# Values estimated by a neural network for materials that may not exist (not simulated directly)

The (0001) surface of rhombohedral Ta2TiTl4In2S13 (space group R3, rhombohedral) was studied in ML-r2SCAN+rVV10, where its occupied surface-state level above the bulk VBM equals 0.143 eV.

Within ML-r2SCAN, the (110) surface of orthorhombic GdLuAl2O6 (space group Pccn, orthorhombic) is found to have an occupied surface-state level above the bulk VBM of 0.63 eV.

Within ML-r2SCAN+rVV10, the (001) surface of monoclinic C6H3Na2N3O7 (space group P21, monoclinic) is found to have an occupied surface-state level above the bulk VBM of 0.160 eV.

Within ML-r2SCAN, the (010) surface of Na3Y(CO3)3 (space group Ama2) is found to have an occupied surface-state level above the bulk VBM of 0.460 eV.

The (001) surface of triclinic Sb8O9Te3 (space group P-1, triclinic) was studied in ML-r2SCAN+rVV10, where its occupied surface-state level above the bulk VBM equals 0.161 eV.

The (0001) surface of trigonal Sr3MgTa2O9 (space group P-3m1, trigonal) was studied in ML-r2SCAN, where its occupied surface-state level above the bulk VBM equals 0.153 eV.

The (11-20) surface of rhombohedral Sr2LaSbO6 (space group R-3, rhombohedral) was studied in ML-r2SCAN, where its occupied surface-state level above the bulk VBM equals 0.368 eV.

Within ML-r2SCAN+rVV10, the (101) surface of BiBr3 (space group P43212) is found to have an occupied surface-state level above the bulk VBM of 0.239 eV.